Rough figures, taken from calculations and perturbed at random

HfO2 [Pca21], Si on Hf's site next to Ta on Hf's site by approximate HSE06 hybrid DFT (remark: the host may rearrange around Si_Hf–Ta_Hf(+3)) -> Eb for (Si_{Hf}–Ta_{Hf})[3+] from Si_{Hf}[+] + Ta_{Hf}[+] + h⁺ (energy cost of separating the pair) 0.35 eV
Si, pair made of B at a substitutional site and Ga at a substitutional site (B_{Si}–Ga_{Si}) by approximate HSE06 hybrid DFT -> Eb for (B_{Si}–Ga_{Si})[-] from B_{Si}[-] + Ga_{Si}[-] + h⁺ (energy cost of separating the pair) 0.36 eV
theta-Al2O3, pair made of a Hf atom occupying an Al lattice site and a Hf atom occupying an Al lattice site (Hf_{Al}–Hf_{Al}) by approximate HSE06 hybrid DFT (remark: the host may rearrange around Hf_Al–Hf_Al(-1)) -> Eb for (Hf_{Al}–Hf_{Al})[-] from Hf_{Al}[-] + Hf_{Al}[0] (energy cost of separating the pair) 0.96 eV
cubic diamond (C), pair made of Mg at a substitutional site and Sn at a substitutional site (Mg_{C}–Sn_{C}) by approximate HSE06 hybrid DFT -> Eb for p-type limit, EF = Ev (energy cost of separating the pair) 4.73 eV
molybdenite (MoS2) [P6_3/mmc], pair made of an O atom occupying a S lattice site and a Se atom occupying a S lattice site (O_{S}–Se_{S}) by approximate HSE06 hybrid DFT -> Eb for p-type limit, EF = Ev (energy cost of separating the pair) -0.22 eV
beta-Ga2O3 [C2/m], C on O's site next to Sn on Ga's site by approximate HSE06 hybrid DFT -> Eb for (C_{O}–Sn_{Ga})[+] from C_{O}[0] + Sn_{Ga}[+] (energy cost of separating the pair) 0.13 eV
InGaZnO4 [P2/m], pair made of a Hf atom occupying an In lattice site and a vacant In site (Hf_{In}–Va_{In}), alloy with ordered site occupancy by approximate HSE06 hybrid DFT (remark: Hf_In–v_In can rearrange into a lower defect) -> Eb for (Hf_{In}–Va_{In})[-] from Hf_{In}[+] + Va_{In}[2-] (energy cost of separating the pair) 1.13 eV
m-ZrO2, pair made of a Hf atom occupying a Zr lattice site and a La atom occupying a Zr lattice site (Hf_{Zr}–La_{Zr}) by approximate HSE06 hybrid DFT -> Eb for (Hf_{Zr}–La_{Zr})[-] from Hf_{Zr}[0] + La_{Zr}[-] (energy cost of separating the pair) 0.75 eV
cuprite Cu2O, pair made of H in an interstitial position and H in an interstitial position (H_{i}–H_{i}) by approximate HSE06 hybrid DFT (remark: the host may rearrange around H_i–H_i(-2); the host may rearrange around H_i(-1)) -> Eb for (H_{i}–H_{i})[2-] from H_{i}[-] + H_{i}[-] (energy cost of separating the pair) 0.76 eV
rutile SnO2 [P4_2/mnm], pair made of a Ga atom occupying a Sn lattice site and a Zn atom occupying a Sn lattice site (Ga_{Sn}–Zn_{Sn}) by approximate HSE06 hybrid DFT -> Eb for (Ga_{Sn}–Zn_{Sn})[3-] from Ga_{Sn}[-] + Zn_{Sn}[2-] (energy cost of separating the pair) -0.89 eV
CuAu-I ordered InGaAs2 [P-4m2], pair made of a Te atom occupying an As lattice site and a Te atom occupying an As lattice site (Te_{As}–Te_{As}), alloy with ordered site occupancy by approximate HSE06 hybrid DFT -> Eb for (Te_{As}–Te_{As})[2+] from Te_{As}[+] + Te_{As}[+] (energy cost of separating the pair) -0.14 eV
GaAs, pair made of a Mg atom occupying a Ga lattice site and H in an interstitial position (Mg_{Ga}–H_{i}) by approximate HSE06 hybrid DFT -> Eb for p-type limit, EF = Ev (energy cost of separating the pair) 0.45 eV
anatase (TiO2), pair made of a F atom occupying an O lattice site and a vacant Ti site (F_{O}–Va_{Ti}) by approximate HSE06 hybrid DFT (remark: the host may rearrange around F_O–v_Ti(0); the host may rearrange around v_Ti(0)) -> Eb for neutral defects (energy cost of separating the pair) 1.71 eV
GaN, pair made of a Cd atom occupying a Ga lattice site and F in an interstitial position (Cd_{Ga}–F_{i}) by approximate HSE06 hybrid DFT (remark: Cd_Ga–F_i can rearrange into a lower defect; F_i can rearrange into a lower defect) -> Eb for neutral defects (energy cost of separating the pair) 0.13 eV
HfZrO4 [Pc], Al on Hf's site next to C on O's site, an ordered alloy by approximate HSE06 hybrid DFT -> Eb for n-type limit, EF = Ec (energy cost of separating the pair) -0.29 eV
HfSiO4 [I41/amd], La on Hf's site next to Si on Hf's site by approximate HSE06 hybrid DFT (remark: the host may rearrange around La_Hf–Si_Hf(+1)) -> Eb for (La_{Hf}–Si_{Hf})[+] from La_{Hf}[0] + Si_{Hf}[+] (energy cost of separating the pair) 1.72 eV
2H-WS2 [P63/mmc], C on S's site next to N on S's site by approximate HSE06 hybrid DFT (remark: C_S–N_S(-2) has its parts in two layers) -> Eb for (C_{S}–N_{S})[2-] from C_{S}[-] + N_{S}[-] (energy cost of separating the pair) 0.21 eV
zinc-blende SiGe [F-43m], pair made of a C atom occupying a Si lattice site and a P atom occupying a Ge lattice site (C_{Si}–P_{Ge}), alloy with ordered site occupancy by approximate HSE06 hybrid DFT (remark: C_Si–P_Ge(0) can rearrange into a lower defect; C_Si(0) can rearrange into a lower defect) -> Eb for (C_{Si}–P_{Ge})[0] from C_{Si}[0] + P_{Ge}[+] + e⁻ (energy cost of separating the pair) 0.03 eV
bixbyite In2O3 [Ia-3], pair made of a Zn atom occupying an In lattice site and a Zr atom occupying an In lattice site (Zn_{In}–Zr_{In}) by approximate HSE06 hybrid DFT -> Eb for (Zn_{In}–Zr_{In})[+] from Zn_{In}[0] + Zr_{In}[+] (energy cost of separating the pair) -0.17 eV
MgO, pair made of a B atom occupying a Mg lattice site and a Sc atom occupying a Mg lattice site (B_{Mg}–Sc_{Mg}) by approximate HSE06 hybrid DFT (remark: B_Mg–Sc_Mg(-2) has rearranged away from the named sites; some electrons of B_Mg(-2) may be the host's own) -> Eb for (B_{Mg}–Sc_{Mg})[2-] from B_{Mg}[2-] + Sc_{Mg}[0] (energy cost of separating the pair) 1.96 eV
cubic ZnS, pair made of H in an interstitial position and H in an interstitial position (H_{i}–H_{i}) by approximate HSE06 hybrid DFT -> Eb for p-type limit, EF = Ev (energy cost of separating the pair) -0.38 eV
ZnO, zinc divacancy (Va_{Zn}–Va_{Zn}) by approximate HSE06 hybrid DFT -> Eb for (Va_{Zn}–Va_{Zn})[3-] from Va_{Zn}[2-] + Va_{Zn}[-] (energy cost of separating the pair) -0.11 eV
hexagonal La2O3, pair made of an Al atom occupying a La lattice site and a Sr atom occupying a La lattice site (Al_{La}–Sr_{La}) by approximate HSE06 hybrid DFT (remark: the host may rearrange around Al_La–Sr_La(+1)) -> Eb for (Al_{La}–Sr_{La})[+] from Al_{La}[+] + Sr_{La}[0] (energy cost of separating the pair) 0.47 eV
wurtzite AlN [P63mc], Hf on Al's site next to a vacancy of N by approximate HSE06 hybrid DFT -> Eb for (Hf_{Al}–Va_{N})[0] from Hf_{Al}[+] + Va_{N}[-] (energy cost of separating the pair) 2.19 eV